# Approximate values from a learned model for materials that may not exist (not first-principles results)

Within ML-r2SCAN+rVV10 shifted to the HSE06 gap, W3Se2O4 [P3m1] is found to have a refractive index at 589 nm of 3.46. Within ML-r2SCAN shifted to the HSE06 gap, MoAc2P2C6 [P1] is found to have a refractive index at 589 nm of 3.76. Within ML-r2SCAN shifted to the HSE06 gap, YbSeO3Br [P21/c] is found to have a refractive index at 589 nm of 2.00. C9H11ClPdN6 [Pmn21] was studied in ML-r2SCAN+rVV10 shifted to the HSE06 gap, where its refractive index at 589 nm equals 1.82. Within ML-r2SCAN+rVV10 shifted to the HSE06 gap, NOF [P21/c] is found to have a refractive index at 589 nm of 1.68. CaSr2N2 [Ibam] was studied in ML-r2SCAN+rVV10 shifted to the HSE06 gap, where its refractive index at 589 nm equals 2.68. AlScN2 [R-3m] was studied in ML-r2SCAN shifted to the HSE06 gap, where its refractive index at 589 nm equals 2.63. ZnH2S2 [C2/m] was studied in ML-r2SCAN+rVV10 shifted to the HSE06 gap, where its refractive index at 589 nm equals 2.01. Within ML-r2SCAN+rVV10 shifted to the HSE06 gap, Sc2RaS4 [P4/nbm] is found to have a refractive index at 589 nm of 2.54. Within ML-r2SCAN+rVV10 shifted to the HSE06 gap, BeS [Fm-3m] is found to have a refractive index at 589 nm of 2.52. C7H14ClN10O6Sm [P-1] was studied in ML-r2SCAN+rVV10 shifted to the HSE06 gap, where its refractive index at 589 nm equals 1.72. Ba2FeOsO6 [P21/m] was studied in ML-r2SCAN+U, where its refractive index at 589 nm equals 2.69. Pb2Ni2SrBaO6 [C2/c] was studied in ML-r2SCAN shifted to the HSE06 gap, where its refractive index at 589 nm equals 2.37. Within ML-r2SCAN shifted to the HSE06 gap, Ta3LaS9 [Pnma] is found to have a refractive index at 589 nm of 3.91. NbLu3K10Cl6F18 [I4/mmm] was studied in ML-r2SCAN+rVV10 shifted to the HSE06 gap, where its refractive index at 589 nm equals 1.53. Cs6Cl5F [C2/m] was studied in ML-r2SCAN+rVV10 shifted to the HSE06 gap, where its refractive index at 589 nm equals 1.58. Within ML-r2SCAN shifted to the HSE06 gap, Zn7CdTe8 [F-43m] is found to have a refractive index at 589 nm of 3.04. Within ML-r2SCAN+rVV10 shifted to the HSE06 gap, SbPTe [P1] is found to have a refractive index at 589 nm of 4.65. LiBaAsSe3 [C2/m] was studied in ML-r2SCAN+rVV10 shifted to the HSE06 gap, where its refractive index at 589 nm equals 2.86. Within ML-r2SCAN+rVV10 shifted to the HSE06 gap, C10H12N2O5 [P21] is found to have a refractive index at 589 nm of 1.74. Within ML-r2SCAN+U shifted to the HSE06 gap, MnP4O11 [Cmme] is found to have a refractive index at 589 nm of 1.56. C12H16CuCl2O8 [P-1] was studied in ML-r2SCAN+rVV10 shifted to the HSE06 gap, where its refractive index at 589 nm equals 1.71. Within ML-r2SCAN shifted to the HSE06 gap + spin-orbit coupling, PbS2 [Pnnm] is found to have a refractive index at 589 nm of 3.17. BaTe2F10 [C2/c] was studied in ML-r2SCAN+rVV10 shifted to the HSE06 gap, where its refractive index at 589 nm equals 1.66.